Values estimated by a neural network for real and hypothetical materials.

When 3C-SiC(001) contacted by ScRh is calculated with ML-r2SCAN with HSE06 band edges (remark: this method failed a lab check), the barrier height ΦBn is 0.45 eV.
We ran ML-r2SCAN+rVV10 on SrAl2Te4 (space group P21, No. 4) and found that its average LTC at room temperature excluding isotope scattering, from r2SCAN Boltzmann transport calculations is 0.89 W/m·K.